monolayer WSe2 on Ru(0001)
functional: ML-r²SCAN+rVV10
Wad (unrelaxed): 1.3 J/m²

single-layer BiOBr contacted by Pd(111)
functional: ML-r²SCAN+rVV10
Wad (unrelaxed): 0.6 J/m²

single-layer SnS contacted by Ni(111)
functional: ML-r²SCAN+rVV10
Wad (unrelaxed): 1.7 J/m²

single-layer α-In2Se3 (octahedral In down) contacted by Pd(111)
functional: ML-r²SCAN+rVV10
Wad (unrelaxed): 1.6 J/m²

single-layer WSi2N4 contacted by Ni(111)
functional: ML-r²SCAN+rVV10
Wad (unrelaxed): 0.5 J/m²

monolayer α-In2Se3 (octahedral In down) on In(001)
functional: ML-r²SCAN+rVV10
Wad (unrelaxed): 0.5 J/m²

single-layer MoSSe (S side down) contacted by VN(100)
functional: ML-r²SCAN+rVV10
Wad (unrelaxed): 0.7 J/m²

single-layer PdS2 contacted by Co(10-10)
functional: ML-r²SCAN+rVV10
Wad (unrelaxed): 2.9 J/m²

single-layer antimonene contacted by Pt3Sn(111)
functional: ML-r²SCAN+rVV10
Wad (unrelaxed): 1.7 J/m²

single-layer MoS2 contacted by Cu(100)
functional: ML-r²SCAN+rVV10
Wad (unrelaxed): 1.1 J/m²

single-layer GeS contacted by PtTe
functional: ML-r²SCAN+rVV10
Wad (unrelaxed): 0.3 J/m²

monolayer MoSi2N4 on Zn(0001)
functional: ML-r²SCAN+rVV10
Wad (unrelaxed): 0.4 J/m²

single-layer WSSe (Se side down) contacted by Ti2CCl2
functional: ML-r²SCAN+rVV10
Wad (unrelaxed): 0.3 J/m²

single-layer BiOBr contacted by AuIn2(111)
functional: ML-r²SCAN+rVV10
Wad (unrelaxed): 0.3 J/m²

monolayer MoSe2 on ZrSiSe
functional: ML-r²SCAN+rVV10
Wad (unrelaxed): 0.3 J/m²

single-layer PtTe2 contacted by CoSi2(110)
functional: ML-r²SCAN+rVV10
Wad (unrelaxed): 1.2 J/m²